Learned estimates of DFT results for possibly hypothetical materials (not first-principles results).

Calculations on a substitutional Li impurity at the Hg site in GaHg$_{2}$CuS$_{4}$ (I$\bar{4}$) with ML-r2SCAN with HSE06 band edges (remark: further charges may be stable) yield a transition level above valence band (0/-1) of 0.02 eV.

Calculations on Fe$_{3}$Ca$_{8}$O$_{11}$ (R$\bar{3}$m) with ML-r2SCAN+U yield an estimated band gap of 2.56 eV.

Calculations on NbZn3 on AlN(0001) with ML-r2SCAN with HSE06 band edges (remark: this method failed a lab check) yield an electron barrier of 2.60 eV.

Calculations on a substitutional Ni impurity at the Mg site in Zn$_{2}$MgTe$_{3}$ (Cc) with ML-r2SCAN+rVV10 with HSE06 band edges (remark: further charges may be stable) yield a transition level above valence band (0/-1) of 1.37 eV.

Calculations on Au$_{2}$Rh$_{4}$Cu$_{3}$Ti$_{6}$ (P3m1) with ML-DFT (PBEsol) yield a shear modulus of 53 GPa.

With ML-DFT (r2SCAN), we obtain for RhLa$_{2}$P(110) (Amm2) a work function of 2.81 eV.

Calculations on Ba2ZnMoO6 (Fm-3m) (at 300 K) with ML-DFT (r2SCAN) yield an isotopically pure lattice thermal conductivity of 4.1 W/(m K).

Calculations on Ce$_{3}$CI$_{5}$ (P$\bar{1}$) with ML-hybrid DFT (HSE06) yield an estimated band gap of 0.79 eV.

With ML-r2SCAN with HSE06 band edges, we obtain for bromine substituting for selenium (Br<sub>Se</sub>) in Ag<sub>2</sub>BeGeSe<sub>4</sub> (I-4) (remark: further charges may be stable) a transition level above valence band (+1/0) of 1.20 eV.

Calculations on a neutral O vacancy in KSr3Ta4O12 (P-6m2) (O-rich) with ML-DFT (r2SCAN) yield a formation energy of 6.46 eV.

With ML-r2SCAN+U+rVV10, we obtain for MnAl2Br8 (C2/m) an electron effective mass of 2.08 electron masses.

Calculations on a Ti(0001) contact to monolayer Sb$_{2}$Te$_{3}$ with ML-r2SCAN+rVV10 yield a unrelaxed work of separation of 4.03 J/m².